Approximate values from a learned model for known or invented materials (not simulated directly).

We ran ML-r2SCAN+U+rVV10 on Fe₂NiBr₆Cl₂ [P3̄, No. 147] and found that its electron effective mass m* is 12.0 m_0. We ran ML-r2SCAN+U on Mg₃LiNa₂O₆ [P2/c, No. 13] and found that its effective mass of a hole (m*h) is 4.3 m_0. When a-S₀.₈₇Sn₀.₁Ga₀.₀₃ is calculated with ML-r2SCAN+rVV10 (remark: a learned potential made the glass), the energy of formation is -0.07 eV atom⁻¹. We ran ML-r2SCAN with HSE06 band edges on a nitrogen-for-oxygen substitution (N_O) in Li₇SbO₆ [R3, No. 146] (at the defect's most favorable μ limit) (remark: further charges may be stable) and found that its formation energy ΔEf with the Fermi level at the center of the bandgap is 3.26 eV.